* K2SnF6 (space group P42/mnm): ML-r2SCAN0, of the electrons alone, at long wavelengths double refraction 0.008
* As4Be2SiTi (space group P-1, triclinic): ML-HSE06 hybrid DFT double refraction 0.169
* AsO6Sb3 (space group R-3, rhombohedral): ML-HSE06 hybrid DFT double refraction 0.111
* BiCu2S6SbTi (space group C2/c, monoclinic): ML-HSE06 hybrid DFT double refraction 0.331
* LaNO4SiTi (space group Cc, monoclinic): ML-HSE06 hybrid DFT double refraction 0.182
* La2Pt2O7 (space group P42/n): ML-r2SCAN, of the electrons alone, at long wavelengths double refraction 0.101
* Al2Ba3GeO12Zr2 (space group I41/acd, tetragonal): ML-HSE06, on the structure from r2SCAN+U, of the electrons alone, at long wavelengths double refraction 0.010
* CaO9Ti4 (space group C2/m, monoclinic): ML-HSE06 hybrid DFT double refraction 0.154
* C28H32O4S2 (space group P-1, triclinic): ML-r2SCAN meta-GGA double refraction 0.267
* Br2ClEr3Mo3O12 (space group P1, triclinic): ML-r2SCAN meta-GGA double refraction 0.103
* Li2O7TeU (space group Ama2, orthorhombic): ML-r2SCAN meta-GGA double refraction 0.105
* Li2NpPb3S6 (space group C2/m, monoclinic): ML-r2SCAN and r2SCAN+rVV10 double refraction 0.170